Surrogate-model predictions

{"compound": "ordered ferroelectric Hf0.5Zr0.5O2", "system": "Cr_i diffusion, neutral charge state", "method": "ML-predicted r2SCAN meta-GGA", "migration barrier [eV]": 1.94}
{"compound": "wurtzite AlN", "space_group": "P63mc, hexagonal", "system": "Zr atom occupying an Al lattice site next to a Lu atom occupying an Al lattice site", "method": "surrogate HSE06 hybrid DFT", "pairing energy (neutral pair from neutral constituents, > 0 is attractive) [eV]": 0.32}
{"compound": "wurtzite OZn", "system": "S_i diffusion, 2- charge state", "method": "surrogate r2SCAN meta-GGA", "migration barrier [eV]": 1.03}
{"compound": "c-AsB", "system": "Sc atom occupying a B lattice site next to a Sc atom occupying a B lattice site", "method": "estimated HSE06 hybrid DFT", "pairing energy ((Sc_B–Sc_B)^1+ formed from Sc_B^0 + Sc_B^0 + h⁺, > 0 is attractive) [eV]": 0.01}
{"compound": "β-Ga2O3", "system": "N_i diffusion, 3- charge state", "method": "ML-HSE06 hybrid DFT", "migration barrier [eV]": 1.42}
{"compound": "BeO", "space_group": "P63mc", "system": "As migration by the vacancy mechanism, wurtzite, on O's site, paired with a vacancy of O, charge +3", "method": "ML-estimated r2SCAN meta-GGA", "migration barrier [eV]": 3.01}
{"compound": "2H-WSe2", "space_group": "P63/mmc", "system": "Ge on W's site next to Ni on W's site", "method": "estimated HSE06 hybrid DFT", "pairing energy ((Ge_W–Ni_W)^1- formed from Ge_W^1- + Ni_W^0, > 0 is attractive) [eV]": 0.1}
{"compound": "alpha-quartz O2Si", "system": "Zr atom occupying a Si lattice site next to a Zn atom occupying a Si lattice site", "method": "ML-HSE06 hybrid DFT", "pairing energy ((Zn_Si–Zr_Si)^1- formed from Zn_Si^1- + Zr_Si^0, > 0 is attractive) [eV]": 0.4}
{"compound": "3C-CSi", "system": "Si vacancy next to an In atom occupying a Si lattice site", "method": "estimated HSE06 hybrid DFT", "remark": "shallow levels aren't counted", "transition level ε(2-/1-) measured from the VBM [eV]": 1.88}
{"compound": "zinc-blende GaAs", "space_group": "F-43m", "system": "P on Ga's site next to Ti on Ga's site", "method": "ML-HSE06 hybrid DFT", "remark": "shallow levels aren't counted", "transition level ε(0/1+) measured from the VBM [eV]": 0.91}
{"compound": "monoclinic HfO2", "system": "interstitial Cu atom next to an I atom occupying an O lattice site", "method": "surrogate HSE06 hybrid DFT", "remark": "shallow levels aren't counted", "transition level ε(2+/3+) measured from the VBM [eV]": 2.01}
{"compound": "rutile O2Sn", "system": "interstitial H atom next to a S atom occupying an O lattice site", "method": "ML-estimated HSE06 hybrid DFT", "pairing energy (neutral pair from neutral constituents, > 0 is attractive) [eV]": 0.16}
{"compound": "zinc-blende GaSb", "space_group": "F-43m", "system": "Ga on Sb's site next to K on Ga's site", "method": "surrogate HSE06 hybrid DFT", "pairing energy ((Ga_Sb–K_Ga)^1+ formed from Ga_Sb^0 + K_Ga^0 + h⁺, > 0 is attractive) [eV]": 1.07}
{"compound": "La2O3", "space_group": "P-3m1", "system": "Ga migration by the interstitial mechanism, hexagonal, charge -1", "method": "ML-estimated r2SCAN meta-GGA", "migration barrier [eV]": 1.07}
{"compound": "cuprite Cu2O", "system": "Sb_i diffusion, 1+ charge state", "method": "surrogate r2SCAN meta-GGA", "migration barrier [eV]": 0.58}
{"compound": "bixbyite O3Sc2", "system": "As_i diffusion, 1- charge state", "method": "ML-estimated r2SCAN meta-GGA", "migration barrier [eV]": 1.21}